PuSrCs2O4 (001) (P2/m) (from the bulk band edges) was studied in ML-HSE06 hybrid DFT, where its ionization potential equals 2.2 eV.

SnAl2CdAs4 (100) (I-42m) (from the bulk band edges) was studied in ML-r2SCAN+rVV10, where its ionization potential equals 5.3 eV.